Neural-network predictions:

We ran ML-r²SCAN+U on triclinic AgAu2F6 (P-1, no. 2) (temp. 300 K) and found that its % of heat-carrying phonon scattering from 4ph processes is 16.3.
We ran ML-r²SCAN+rVV10 on cubic potassium hexachlorotitanate (Fm-3m, no. 225) (temp. 300 K) and found that its % of heat-carrying phonon scattering from 4ph processes is 29.7.